The (3-10) surface of NiMo2O7 in P-1 was studied in ML-r2SCAN+U, where its surface energy per unit area equals 0.45 J/m2.
Within ML-DFT (r2SCAN), a (112) slab of PdBiMgSe in #107 is found to have a surface energy per unit area of 0.45 J/m2.